Rough figures, taken from calculations and perturbed at random

alpha-Al2O3, Si(Al)–N(O) complex
functional: approximate HSE06 hybrid DFT
(1+/0) charge transition level below the CBM: 5.28 eV

monoclinic HfO2 (P2_1/c), Li(i)–N(O) complex
functional: approximate HSE06 hybrid DFT
remark: N_O–Li_i(+6) may not be converged; N_O–Li_i(+5) may not be converged
(6+/5+) charge transition level below the CBM: 4.93 eV